Predictions of a model fitted to DFT for possibly hypothetical materials (not first-principles results).

When Cu3Eu2RhSi4 (space group P-4m2) is calculated with ML-DFT (r2SCAN), the interband ε2 (1.5 eV) is 20.2.